Estimates, from a fitted model

Columns: ML-estimated volume per atom [Å³]; ML-estimated highest phonon frequency [wavenumbers]; ML-estimated Debye temperature [kelvins]
Li2Eu2MoP8O27 is 12.83, 1300, 426
Yb0.92Pt0.08Ni4As2 is 13.78, 300, 320
Ti19Y5B6 is 17.01, 530, 446
NaYbV3O7 is 10.90, 760, 497
Al3Zr3I is 20.7, 390, 349
AlP2O13Br10 is 21.4, 1000, 182
Pr5P4 is 25.3, 280, 280
Eu2S3 is 22.3, 280, 264